Estimated by a model fitted to DFT

The vacancy–Li complex (V$_{Ga}$–Li$_{Ga}$) in wurtzite GaN was studied in ML-HSE06 (remark: shallow levels aren't counted), where its transition level above valence band (+1/0) equals 0.72 eV.

Within surrogate r²SCAN, Br migration by the vacancy mechanism in Ge (space group Fd-3m) (diamond-cubic, on Ge's site, paired with a vacancy of Ge, charge -2) is found to have a migration barrier of 1.22 eV.

The Se–P complex (Se$_{O}$–P$_{Al}$) in alpha-Al$_{2}$O$_{3}$ (space group R$\bar{3}$c) was studied in estimated HSE06 (remark: shallow levels aren't counted), where its transition level below conduction band (-2/-4) equals 0.72 eV.

Within estimated HSE06, the vacancy–Sb complex (V$_{Si}$–Sb$_{Si}$) in α-quartz O$_{2}$Si (space group P3$_{2}$21) is found to have a binding energy (positive if they attract) (Sb_Si(+1) + v_Si(-2) → Sb_Si–v_Si(-1)) of 3.99 eV.

The vacancy–Lu complex (V$_{Al}$–Lu$_{Al}$) in w-AlN was studied in surrogate HSE06 (remark: shallow levels aren't counted), where its transition level above valence band (-2/-3) equals 2.84 eV.

The Na–Mg complex (Na$_{i}$–Mg$_{Ga}$) in ZB AsGa was studied in surrogate HSE06, where its binding energy (positive if they attract) (Fermi level at the valence band's top) equals 0.39 eV.

Migration of the Ni interstitial in β-Ga$_{2}$O$_{3}$ (net charge 0) was studied in ML-HSE06, where its migration barrier equals 0.38 eV.

Within estimated HSE06, the Si–As complex (Si$_{Hf}$–As$_{O}$) in monoclinic HfO$_{2}$ (space group P2$_{1}$/c) (remark: shallow levels aren't counted) is found to have a transition level below conduction band (+7/+5) of 4.88 eV.

Within ML-predicted HSE06, the Sc–Ga complex (Sc$_{C}$–Ga$_{Si}$) in 4H-CSi (space group P6$_{3}$mc) (remark: shallow levels aren't counted) is found to have a transition level above valence band (0/-1) of 1.84 eV.

Within estimated HSE06, the Sn–S complex (Sn$_{In}$–S$_{O}$) in bixbyite In$_{2}$O$_{3}$ is found to have a binding energy (positive if they attract) (S_O(+6) + Sn_In(+1) → S_O–Sn_In(+7)) of -1.85 eV.

Within ML-HSE06, Ba on Zr's site next to interstitial N in monoclinic ZrO2 (space group P21/c) (remark: shallow levels aren't counted) is found to have a transition level below conduction band (+3/+2) of 4.22 eV.

Within surrogate HSE06, Zr on Si's site next to interstitial C in beta-Si3N4 (space group P63/m) is found to have a binding energy (positive if they attract) (Zr_Si(0) + C_i(0) → Zr_Si–C_i(0)) of 0.82 eV.

Within ML-estimated HSE06, Cd on Si's site next to Te on Si's site in diamond cubic Si (space group Fd-3m) (remark: shallow levels aren't counted) is found to have a transition level above valence band (+1/0) of 0.2 eV.

The H–H complex (H$_{i}$–H$_{i}$) in cubic O$_{3}$Y$_{2}$ was studied in ML-HSE06, where its binding energy (positive if they attract) (H_i(-1) + H_i(+1) → H_i–H_i(0)) equals 0.89 eV.

Within ML-HSE06, the Co–F complex (Co$_{i}$–F$_{O}$) in sinoite (N$_{2}$OSi$_{2}$) (remark: shallow levels aren't counted) is found to have a transition level above valence band (-1/-2) of 5.88 eV.

Within estimated HSE06, the W–Al complex (W$_{Zr}$–Al$_{Hf}$) in ordered Hf$_{0.5}$Zr$_{0.5}$O$_{2}$ (space group Pc) (ordered alloy structure) is found to have a binding energy (positive if they attract) (Al_Hf(-1) + W_Zr(-3) → Al_Hf–W_Zr(-4)) of -0.17 eV.

The H–Nb complex (H$_{i}$–Nb$_{Sc}$) in C-type O$_{3}$Sc$_{2}$ was studied in ML-HSE06 (remark: shallow levels aren't counted), where its transition level above valence band (+1/0) equals 4.21 eV.

Within ML-estimated HSE06, the Cl–C complex (Cl$_{i}$–C$_{i}$) in C (space group Fd$\bar{3}$m) (remark: shallow levels aren't counted) is found to have a transition level above valence band (0/-1) of 3.82 eV.

The Sc–C complex (Sc$_{Ge}$–C$_{Ge}$) in rutile GeO$_{2}$ was studied in ML-estimated HSE06 (remark: shallow levels aren't counted), where its transition level above valence band (0/-1) equals 1.02 eV.

Ga on Cd's site next to Li on Cd's site in zinc-blende CdTe (space group F-43m) was studied in surrogate HSE06, where its binding energy (positive if they attract) (Fermi level at the valence band's top) equals 0.32 eV.

Within surrogate HSE06, the N–Sn complex (N$_{i}$–Sn$_{Ge}$) in zinc-blende Si$_{0.5}$Ge$_{0.5}$ (ordered alloy structure) (remark: shallow levels aren't counted) is found to have a transition level above valence band (0/-1) of 0.62 eV.

Within estimated HSE06, the Be–Hf complex (Be$_{i}$–Hf$_{Ca}$) in alpha-CaF$_{2}$ (remark: shallow levels aren't counted) is found to have a transition level above valence band (+4/+2) of 5.45 eV.

Within estimated HSE06, migration of the S interstitial in rutile O$_{2}$Sn (net charge 0) is found to have a migration barrier of 0.78 eV.

Within estimated HSE06, C on N's site next to Ta on B's site in BN (space group F-43m) is found to have a binding energy (positive if they attract) (C_N(-1) + Ta_B(+2) → C_N–Ta_B(+1)) of 2.15 eV.